Calculated results with some random noise added

{"compound": "wurtzite AlN", "system": "Be at a site normally held by Al directly beside one Si atom in place of a host Al atom", "method": "approximate HSE06", "binding energy at E_F = mid-gap [eV]": 0.53}
{"compound": "c-In2O3", "system": "indium vacancy beside titanium on the indium site", "method": "approximate HSE06", "remark": "the host may rearrange around Ti_In–v_In(+2); the host may rearrange around v_In(+1)", "charge-conserving binding energy for Ti_In(+1) + v_In(+1) → Ti_In–v_In(+2) [eV]": -0.04}
{"compound": "zinc-blende ZnS", "system": "Na interstitial in charge state +1", "method": "approximate HSE06", "activation energy for migration (in all three dimensions) [eV]": 0.32}
{"compound": "sapphire (Al2O3)", "system": "C_Al-Ga_Al complex", "method": "approximate HSE06", "remark": "C_Al–Ga_Al(-4) has rearranged away from the named sites; the host may rearrange around C_Al–Ga_Al(-4); C_Al–Ga_Al(-4) may not be converged; C_Al–Ga_Al(-5) can rearrange into a lower defect; C_Al–Ga_Al(-5) has rearranged away from the named sites; the host may rearrange around C_Al–Ga_Al(-5); some electrons of C_Al–Ga_Al(-5) may be the host's own; C_Al–Ga_Al(-5) may not be converged", "ε(-4/-5) referenced to the valence band edge [eV]": 7.31}